Machine-learning estimates, not calculations

[surrogate r2SCAN+rVV10] RuSi(110) (P2_13)/SrGa4O7(001) (C2/c) interface: work of separation = 2 J/m2
[surrogate r2SCAN+rVV10] LaRu2(100) (Fd-3m)/KF(100) (Fm-3m) interface (remark: this method failed a lab check: work of separation): work of separation = 0.59 J/m2
[surrogate r2SCAN+rVV10] Bi(01-12) (R-3m)/PtCoO2(0001) (R-3m) interface: work of separation = 3.7 J/m2
[surrogate r2SCAN+rVV10] Ta2C(01−12) (anti-CdI2 type)/Mg(0001) interface (remark: this method has passed no lab check, and failed one on pairs that react): work of separation = 2.57 J/m2
[surrogate r2SCAN+rVV10] B(01-12) (R-3m)/NaF(100) (Fm-3m) interface: work of separation = 0.53 J/m2
[surrogate r2SCAN+rVV10] SrSi6N8(100) (Imm2)/BP(110) (F-43m) interface: work of separation = 2.08 J/m2
[surrogate r2SCAN+rVV10] FeSi(100) (P2_13)/GaN(100) (F-43m) interface: work of separation = 4.39 J/m2
[surrogate r2SCAN+rVV10] Cr3C2(001) (Pnma)/TiSi2(001) (Cmcm) interface: work of separation = 4.05 J/m2
[surrogate r2SCAN+rVV10] F-43m BAs(111)B on R3m InSe(0001): work of separation = 0.34 J/m2
[surrogate r2SCAN+rVV10] MoTe2(001) (P2_1/m)/Cd(10-10) (P6_3/mmc) interface: work of separation = 0.55 J/m2
[surrogate r2SCAN+rVV10] VIr3(111) (Pm-3m)/YPt2(111) (Fd-3m) interface: work of separation = 4.32 J/m2
[surrogate r2SCAN+rVV10] Sr2SnS4(010) (Ama2)/HfSe3(10-1) (P2_1/m) interface: work of separation = 0.42 J/m2